According to an ML model of a dielectric-dependent hybrid with spin–orbit coupling, PbHfO3/BiAlO3 on BaTiO3(001) (remark: this method failed a lab check) has a valence-band offset (first layer minus the second layer) of 0.24 eV.

According to an ML model of a dielectric-dependent hybrid with spin–orbit coupling, a lanthanum indate/strontium germanate heterostructure on a (001) LaYO3 substrate (remark: this method failed a lab check) has a valence-band offset (first layer minus the second layer) of -0.21 eV.